Sr$_{9}$Ga$_{16}$Au$_{3}$C$_{5}$ (P$\bar{4}$m2, no. 115) | ML-r²SCAN | intrinsic resistivity at 300 K: 63 uOhm cm
YMnNiP$_{2}$ (I$\bar{4}$m2, no. 119) | ML-GGA-PBEsol | intrinsic resistivity at 300 K: 45 uOhm cm
CaLa7Ga16Rh8 (P-62m) | ML-r²SCAN | intrinsic resistivity at 300 K: 109 uOhm cm
AlTe (Fm$\bar{3}$m, no. 225) | ML-r²SCAN | intrinsic resistivity at 300 K: 21 uOhm cm
Pt$_{2}$Zr (I4/mmm, no. 139) | ML-PBEsol + SOC | intrinsic resistivity at 300 K: 13 uOhm cm
Pt$_{2}$Ag$_{3}$Si (R$\bar{3}$m, no. 166) | ML-r²SCAN | intrinsic resistivity at 300 K: 9 uOhm cm
YHf$_{3}$In$_{4}$B$_{4}$ (P$\bar{3}$m1, no. 164) | ML-r²SCAN | intrinsic resistivity at 300 K: 18 uOhm cm
SrSiGe3 (I4mm) | ML-PBEsol + SOC | intrinsic resistivity at 300 K: 21 uOhm cm
PdMn$_{2}$Te (I4/mmm, no. 139) | ML-r²SCAN | intrinsic resistivity at 300 K: 62 uOhm cm
LiThZn2 (P3m1) | ML-r²SCAN | intrinsic resistivity at 300 K: 60 uOhm cm
Hf$_{2}$NbV$_{3}$N$_{2}$ (I$\bar{4}$2m, no. 121) | ML-r²SCAN | intrinsic resistivity at 300 K: 49 uOhm cm
Ba3Al2Sn2 (Immm) | ML-PBEsol + SOC | intrinsic resistivity at 300 K: 98 uOhm cm